According to ML-r²SCAN+rVV10 with HSE06 band edges, the Ni_Li defect in chalcopyrite lithium aluminum telluride (optimal growth conditions for forming the defect) (remark: further charges may be stable) has an E_form (EF at midgap) of 0.9 eV.
According to an ML model of the study of a defect (r²SCAN+rVV10, against HSE06's band edges), the Ba_i defect in monoclinic titanium trisulfide (P21/m, No. 11) (remark: further charges may be stable) has a defect formation energy (DFE) with EF at the center of the band gap, under defect-favoring growth conditions of 4.2 eV.
According to ML-r²SCAN with HSE06 band edges, the Ti_N defect in cubic scandium nitride (Fm-3m, No. 225) (optimal growth conditions for forming the defect) (remark: further charges may be stable) has an E_form (EF at midgap) of 4.1 eV.
At the ML model of the study of a defect (r²SCAN, against HSE06's band edges) level, the Ga_Ge defect in tetragonal Ag6GeO8S (I41/amd, No. 141) (remark: further charges may be stable) shows a defect formation energy (DFE) with EF at the center of the band gap, under defect-favoring growth conditions of 1.1 eV.
According to an ML model of the study of a defect (r²SCAN+rVV10, against HSE06's band edges), the H_i defect in rhombohedral BiSbTe3 (R3m, No. 160) (remark: further charges may be stable) has a defect formation energy (DFE) with EF at the center of the band gap, under defect-favoring growth conditions of 1.6 eV.
At the ML-r²SCAN+rVV10 with HSE06 band edges level, Mg on Ga's site in Ga2TeS2 (Cc) (in the growth that favours it most) (remark: further charges may be stable) shows an E_form (EF at midgap) of 0.7 eV.
At the ML-r²SCAN+rVV10 with HSE06 band edges level, the H_i defect in monoclinic CdCu2GeSe3Te (Cm, No. 8) (optimal growth conditions for forming the defect) (remark: further charges may be stable) shows an E_form (EF at midgap) of 1.6 eV.
At the ML-r²SCAN+rVV10 with HSE06 band edges level, the C_O defect in rhombohedral tin sesquioxide (R-3, No. 148) (optimal growth conditions for forming the defect) (remark: further charges may be stable) shows an E_form (EF at midgap) of 3.8 eV.
At the ML model of the study of a defect (r²SCAN, against HSE06's band edges) level, the N_Se defect in trigonal CaMg3Se4 (P-3m1, No. 164) (remark: further charges may be stable) shows a defect formation energy (DFE) with EF at the center of the band gap, under defect-favoring growth conditions of 1.4 eV.
At the ML-r²SCAN with HSE06 band edges level, the Ta_Ga defect in monoclinic CaGa3O14PdTa3 (C2/m, No. 12) (optimal growth conditions for forming the defect) (remark: further charges may be stable) shows an E_form (EF at midgap) of 1.5 eV.
According to an ML model of the study of a defect (r²SCAN+rVV10, against HSE06's band edges, with one trapped carrier's self-interaction removed), the Sn_Se defect in rhombohedral CaCdSe2 (R-3m, No. 166) (remark: further charges may be stable) has a defect formation energy (DFE) with EF at the center of the band gap, under defect-favoring growth conditions of 2.8 eV.
According to an ML model of the study of a defect (r²SCAN, against HSE06's band edges, with one trapped carrier's self-interaction removed), the Sb_N defect in tetragonal K8NO23OsTa7 (P4mm, No. 99) (remark: further charges may be stable) has a defect formation energy (DFE) with EF at the center of the band gap, under defect-favoring growth conditions of 2.7 eV.
At the ML-r²SCAN+rVV10 with HSE06 band edges level, the Te_Cd defect in tetragonal ordered Cd0.5Zn0.5Te (I-42d, No. 122) (optimal growth conditions for forming the defect) (remark: further charges may be stable) shows an E_form (EF at midgap) of 1.6 eV.
At the ML-r²SCAN with HSE06 band edges level, a vanadium-on-bismuth antisite defect in tetragonal Bi16Cs7KO48V8 (I-4, No. 82) (optimal growth conditions for forming the defect) (remark: further charges may be stable) shows an E_form (EF at midgap) of 0.9 eV.
According to ML-r²SCAN with HSE06 band edges, the H_i defect in monoclinic Dy2OS2 (P21/c, No. 14) (optimal growth conditions for forming the defect) (remark: further charges may be stable) has an E_form (EF at midgap) of 1.6 eV.
At the ML model of the study of a defect (r²SCAN, against HSE06's band edges) level, the H_i defect in monoclinic PbSe3Sn (P21/m, No. 11) (remark: further charges may be stable) shows a defect formation energy (DFE) with EF at the center of the band gap, under defect-favoring growth conditions of 0.8 eV.
At the ML-r²SCAN+rVV10 with HSE06 band edges level, the As_Li defect in half-Heusler AsBeLi (optimal growth conditions for forming the defect) (remark: further charges may be stable) shows an E_form (EF at midgap) of 2.8 eV.
According to ML-r²SCAN with HSE06 band edges, the Sb_Zn defect in triclinic CuInS5Zn3 (P1, No. 1) (optimal growth conditions for forming the defect) (remark: further charges may be stable) has an E_form (EF at midgap) of 1.4 eV.
At the ML-r²SCAN with HSE06 band edges level, the Al_Mg defect in hexagonal Mg2O8Ti3 (P63mc, No. 186) (optimal growth conditions for forming the defect) (remark: further charges may be stable) shows an E_form (EF at midgap) of -1.7 eV.
According to ML-r²SCAN with HSE06 band edges, the Fe_C defect in orthorhombic C2F2O2Ru (Cmce, No. 64) (optimal growth conditions for forming the defect) (remark: further charges may be stable) has an E_form (EF at midgap) of 2.4 eV.
According to ML-r²SCAN+rVV10 with HSE06 band edges, Te vacancy in FrK2Fe3Te2S4 (P1) (in the growth that favours it most) (remark: further charges may be stable) has an E_form (EF at midgap) of 1.5 eV.
According to ML-r²SCAN with HSE06 band edges, the Ga_Si defect in L21 Fe2SiTi (optimal growth conditions for forming the defect) (remark: further charges may be stable) has an E_form (EF at midgap) of -0.1 eV.
According to ML-r²SCAN with HSE06 band edges, the Sn_P defect in triclinic ruthenium tetraphosphide (P-1, No. 2) (optimal growth conditions for forming the defect) (remark: further charges may be stable) has an E_form (EF at midgap) of 1.3 eV.
At the ML model of the study of a defect (r²SCAN+rVV10, against HSE06's band edges) level, the Te_I defect in orthorhombic AgI3Li2 (Cmc21, No. 36) (remark: further charges may be stable) shows a defect formation energy (DFE) with EF at the center of the band gap, under defect-favoring growth conditions of 0.9 eV.
According to ML-r²SCAN with HSE06 band edges, interstitial Pd in Li2MgSi (P-43m) (in the growth that favours it most) (remark: further charges may be stable) has an E_form (EF at midgap) of 2.0 eV.
At the ML-r²SCAN+rVV10 with HSE06 band edges level, the Cl_Te defect in trigonal bismuth telluride (P-3m1, No. 164) (optimal growth conditions for forming the defect) (remark: further charges may be stable) shows an E_form (EF at midgap) of 0.2 eV.
According to an ML model of the study of a defect (r²SCAN, against HSE06's band edges), Zn on Al's site in GaAlSb2 (R3m) (remark: further charges may be stable) has a defect formation energy (DFE) with EF at the center of the band gap, under defect-favoring growth conditions of -0.1 eV.
At the ML-r²SCAN with HSE06 band edges level, the Mo_V defect in triclinic Bi4O11V2 (P-1, No. 2) (optimal growth conditions for forming the defect) (remark: further charges may be stable) shows an E_form (EF at midgap) of -0.5 eV.
According to ML-r²SCAN with HSE06 band edges, the Cu_i defect in orthorhombic CuHfKSe3 (Cmcm, No. 63) (optimal growth conditions for forming the defect) (remark: further charges may be stable) has an E_form (EF at midgap) of 0.8 eV.
At the ML model of the study of a defect (r²SCAN+rVV10, against HSE06's band edges) level, the H_i defect in monoclinic Al4In8P11Sb (Pm, No. 6) (remark: further charges may be stable) shows a defect formation energy (DFE) with EF at the center of the band gap, under defect-favoring growth conditions of 1.8 eV.
At the ML-r²SCAN with HSE06 band edges level, the Vac_Sr defect in double perovskite strontium yttrium tantalate (optimal growth conditions for forming the defect) (remark: further charges may be stable) shows an E_form (EF at midgap) of 0.6 eV.
At the ML model of the study of a defect (r²SCAN+rVV10, against HSE06's band edges) level, the Li_Zn defect in orthorhombic O3PoZn (Pnma, No. 62) (remark: further charges may be stable) shows a defect formation energy (DFE) with EF at the center of the band gap, under defect-favoring growth conditions of -0.4 eV.